A fitted model's guesses for materials that may not exist.

the CaNb2O6(010) (Pbcn)/MoS2(0001) (R3m) heterojunction was studied in ML-r²SCAN+rVV10 with HSE06 band edges, where its VBO (film − the substrate) equals -2.83 eV.
the CdSe(110) (F-43m)/FeSe2(001) (Pnnm) heterojunction was studied in ML-r²SCAN+rVV10 with HSE06 band edges, where its VBO (film − the substrate) equals -0.61 eV.
Within ML-r²SCAN+rVV10 with HSE06 band edges, the ZnS(110) (F-43m)/CaO(100) (Fm-3m) heterojunction is found to have a VBO (film − the substrate) of 0.37 eV.
Within ML-r²SCAN+rVV10 with HSE06 band edges, C2/m As2Te3(201) on I-42m Cu2CdSnTe4(001) is found to have a VBO (film − the substrate) of -0.40 eV.
Within ML-r²SCAN+rVV10 with HSE06 band edges, the NiO(100) (Fm-3m)/BaSnO3(100) (Pm-3m) heterojunction, lattice match 3 is found to have a VBO (film − the substrate) of 1.05 eV.
Within ML-r²SCAN+rVV10 with HSE06 band edges, the Sr2ZnN2(001) (I4/mmm)/InN(11-20) (P63mc) heterojunction is found to have a VBO (film − the substrate) of 0.54 eV.
Within ML-r²SCAN+rVV10 with HSE06 band edges, the BiO2(100) (C2/c)/Ba2ZnAs2(010) (Ibam) heterojunction is found to have a VBO (film − the substrate) of -2.07 eV.
Within ML-r²SCAN+rVV10 with HSE06 band edges, the GeTe(11-20) (R3m)/As2Te3(100) (C2/m) heterojunction is found to have a VBO (film − the substrate) of 0.40 eV.
Within ML-r²SCAN+rVV10 with HSE06 band edges, the MoS2(0001) (P63/mmc)/SbI3(0001) (R-3) heterojunction is found to have a VBO (film − the substrate) of 0.50 eV.
the SrHfO3(010) (Pnma)/LaScO3(001) (Pnma) heterojunction, lattice match 2 was studied in ML-r²SCAN+rVV10 with HSE06 band edges, where its VBO (film − the substrate) equals -0.29 eV.
Within ML-r²SCAN+rVV10 with HSE06 band edges, P212121 KAs(001) on P63mc ZnO(10-10) is found to have a VBO (film − the substrate) of 2.49 eV.
Within ML-r²SCAN+rVV10 with HSE06 band edges, the Nd2O2Se(0001) (P-3m1)/GaP(110) (F-43m) heterojunction (remark: 4f levels left out) is found to have a VBO (film − the substrate) of -0.53 eV.
Within ML-r²SCAN+rVV10 with HSE06 band edges, the NbRuSb(110) (F-43m)/La2Zr2O7(110) (Fd-3m) heterojunction is found to have a VBO (film − the substrate) of 3.41 eV.
the CaF2(111) (Fm-3m)/CuInSe2(103) (I-42d) heterojunction was studied in ML-r²SCAN+rVV10 with HSE06 band edges, where its VBO (film − the substrate) equals -4.94 eV.
Within ML-r²SCAN+rVV10 with HSE06 band edges, the KNdTe2(0001) (R-3m)/Pr2O2S(0001) (P-3m1) heterojunction (remark: 4f levels left out) is found to have a VBO (film − the substrate) of 3.03 eV.
Within ML-r²SCAN+rVV10 with HSE06 band edges, the SrO(100) (Fm-3m)/SrCaSn(001) (Pnma) heterojunction is found to have a VBO (film − the substrate) of -3.79 eV.
the Cu2ZnGeS4(001) (I-42m)/GaN(11-20) (P63mc) heterojunction was studied in ML-r²SCAN+rVV10 with HSE06 band edges, where its VBO (film − the substrate) equals 0.45 eV.
the Ga2O3(0001) (R-3c)/CuInSe2(101) (I-42d) heterojunction, lattice match 2 was studied in ML-r²SCAN+rVV10 with HSE06 band edges, where its VBO (film − the substrate) equals -2.50 eV.
Pnma YF3(010) on I-42m Co2ZnGeS4(001) was studied in ML-r²SCAN+rVV10 with HSE06 band edges, where its VBO (film − the substrate) equals -5.40 eV.
the NdRhO3(100) (Pnma)/Si3N4(10-10) (P31c) heterojunction was studied in ML-r²SCAN+rVV10 with HSE06 band edges (remark: 4f levels left out), where its VBO (film − the substrate) equals -0.30 eV.
the HfO2(010) (Pbca)/MgWO4(010) (P2/c) heterojunction was studied in ML-r²SCAN+rVV10 with HSE06 band edges, where its VBO (film − the substrate) equals 0.64 eV.
Within ML-r²SCAN+rVV10 with HSE06 band edges, the SmSI(0001) (R-3m)/GaN(110) (F-43m) heterojunction (remark: 4f levels left out) is found to have a VBO (film − the substrate) of -0.44 eV.
P63mc CdSe(10-10) on Pnnm In4Se3(100) was studied in ML-r²SCAN+rVV10 with HSE06 band edges, where its VBO (film − the substrate) equals -0.93 eV.
Within ML-r²SCAN+rVV10 with HSE06 band edges, the Co3O4(100) (Fd-3m)/Ba2OTe(001) (P4/nmm) heterojunction is found to have a VBO (film − the substrate) of -1.41 eV.
Within ML-r²SCAN+rVV10 with HSE06 band edges, the SrMg2N2(10-11) (P-3m1)/CaMg2N2(10-11) (P-3m1) heterojunction is found to have a VBO (film − the substrate) of 0.00 eV.
Within ML-r²SCAN+rVV10 with HSE06 band edges, the MgV2O6(001) (C2/m)/RbLuSe2(10-14) (R-3m) heterojunction is found to have a VBO (film − the substrate) of -2.99 eV.
the Sr3BiN(110) (Pm-3m)/YSF(10-10) (P63/mmc) heterojunction, lattice match 3 was studied in ML-r²SCAN+rVV10 with HSE06 band edges, where its VBO (film − the substrate) equals 3.53 eV.
I-42m Cu2CdGeTe4(110) on I-42d CuInS2(101) was studied in ML-r²SCAN+rVV10 with HSE06 band edges, where its VBO (film − the substrate) equals 0.44 eV.
Within ML-r²SCAN+rVV10 with HSE06 band edges, the GeF2(011) (P212121)/Pr2O3(0001) (P-3m1) heterojunction (remark: 4f levels left out) is found to have a VBO (film − the substrate) of 0.19 eV.
Within ML-r²SCAN+rVV10 with HSE06 band edges, the CaTiO3(100) (Pnma)/HgCdTe2(100) (P-4m2) [zincblende (110)] heterojunction, lattice match 3 is found to have a VBO (film − the substrate) of -2.88 eV.
Within ML-r²SCAN+rVV10 with HSE06 band edges, the ZrO2(001) (P42/nmc)/YF3(010) (Pnma) heterojunction is found to have a VBO (film − the substrate) of 2.37 eV.
Within ML-r²SCAN+rVV10 with HSE06 band edges, the AgAlSe2(110) (I-42d)/HfS2(0001) (P-3m1) heterojunction is found to have a VBO (film − the substrate) of 0.47 eV.